ML estimates for known or invented materials:

ML-r2SCAN+rVV10 run on Sr6RhAu (C2/m) finished: spectral reflectance R(λ) at 550 nm = 57.0 %
ML-DFT-r2SCAN run on Ni5AlZn4 (P4/mmm) finished: spectral reflectance R(λ) at 550 nm = 54.2 %
ML-DFT-r2SCAN run on Sr2PtIrOs2 (Pmmm) finished: spectral reflectance R(λ) at 550 nm = 53.5 %
ML-r2SCAN+rVV10 run on Ba2Ca6AgBi7Pt4 (Amm2) finished: spectral reflectance R(λ) at 550 nm = 43.6 %